Calculated results with some random noise added

approximate r2SCAN run on TaN, Cr_Ta-V_Ta pair, WC-type finished: migration barrier (within the (0 0 1) plane) = 3.05 eV
approximate r2SCAN run on 4H-SiC, P atom at an interstitial site, q = -1 finished: migration barrier (within the (0 0 1) plane) = 1.23 eV
approximate r2SCAN run on MoS2 in P63/mmc, Ga migration by the interstitial mechanism, bulk 2H, charge +1 (remark: r2SCAN's barrier changed by -0.12 eV from the smaller supercell to the larger, so it may not be converged in the cell's size) finished: rate-limiting migration barrier (within the (0 0 1) plane) = 1.15 eV
approximate r2SCAN run on InP in F-43m, Co_i carrying total charge +1, zinc-blende, unpaired electrons: 2 (remark: The search reached its limit of time before it had tried every likely hop, so a lower path is likelier than usual) finished: diffusion barrier (in all three dimensions) = 0.03 eV
approximate r2SCAN run on β-Ga2O3, Ti(Ga) diffusing via V(Ga) in the -2 charge state finished: rate-limiting migration barrier (along [0 1 0]) = 2.24 eV
approximate HSE06 run on HfO2 in Pca21, Ti(Hf) diffusing via V(Hf) in charge state -4, polar orthorhombic finished: kinetic barrier to long-range diffusion (along [0 0 1]) = 2.32 eV
approximate r2SCAN run on GaP in F-43m, interstitial Ag, q = +1, zinc-blende finished: diffusion barrier (in all three dimensions) = 0.15 eV
approximate r2SCAN run on zinc-blende ZnS, In_Zn–V_Zn pair in charge state -1 finished: migration barrier (in all three dimensions) = 1.8 eV
approximate r2SCAN run on Rh in Fm-3m, Rh-site Ag with an adjacent Rh vacancy, fcc finished: migration barrier (in all three dimensions) = 1.82 eV
approximate r2SCAN run on Y3Al5O12 in Ia-3d, Hf interstitial in charge state +2, garnet finished: migration enthalpy (in all three dimensions) = 2.33 eV
approximate r2SCAN run on bixbyite Y2O3, C substituting O and migrating via a O vacancy, q = -2 (remark: At the highest saddle the closed shell isn't the lowest electronic state) finished: hopping barrier for long-range diffusion (in all three dimensions) = 2.25 eV
approximate r2SCAN run on rhombohedral YOF, Ca interstitial in the +2 charge state (remark: In r2SCAN the search met a form with two or more host atoms on other elements' sites, 2.2 eV under the path's top) finished: migration energy (in all three dimensions) = 4.25 eV
approximate r2SCAN run on CaF2 in Fm-3m, migration of interstitial N, fluorite-type, charge +1, unpaired electrons: 2 finished: energy barrier for diffusion (excluding formation) (in all three dimensions) = 1.31 eV
approximate HSE06 run on WSe2, interstitial Ge atoms carrying total charge 0, bulk 2H, unpaired electrons: 2 (remark: r2SCAN's barrier changed by -0.14 eV from the smaller supercell to the larger, so it may not be converged in the cell's size; If the spin changes on the way, to 0 unpaired electrons, the barrier in r2SCAN could be as low as 0.63 eV; If the spin changes on the way, to 0 unpaired electrons, the barrier in HSE06 could be as low as 0.56 eV) finished: migration energy (within the (0 0 1) plane) = 1.31 eV
approximate HSE06 run on SnO, Si_i in the 0 charge state, tetragonal (remark: In r2SCAN a form with the displaced host atom further from the guest, or the host further rearranged, lies up to 0.2 eV below the lowest compact form; In r2SCAN, at the lowest form, the triplet lies only +0.07 eV from the closed shell before it relaxes, and no path was calculated in it) finished: energy barrier for diffusion (excluding formation) (within the (0 0 1) plane) = 1.68 eV
approximate r2SCAN run on germanium, interstitial As, q = +1 finished: migration enthalpy (in all three dimensions) = 0.59 eV